Crystal  Functional  Remark  Static relative permittivity
amorphous 64.2SiO2–21.2In2O3–14.5ZnO (mol%)  ML-r²SCAN  a learned potential made the glass  8
amorphous Al64W23C13 at 2.279 g/cm³  ML-r²SCAN  a learned potential made the glass  17
a-Ge19Si23Se47Te11  ML-r²SCAN  a learned potential made the glass  10
amorphous 54.9SiO2–41.5MgO–3.6Al2O3 (mol%)  ML-r²SCAN  a learned potential made the glass  6.5
a-P0.54Pb0.46O1.143N0.445  ML-r²SCAN  a learned potential made the glass  15
a-Si81H19 (density 2.285 g/cm³)  ML-r²SCAN  a learned potential made the glass  15
amorphous 40.8P2O5–59.2SiO2 (mol%)  ML-r²SCAN  a learned potential made the glass  4.5
a-Al0.72Si0.13La0.08Hf0.07O1.244N0.237  ML-r²SCAN  a learned potential made the glass  11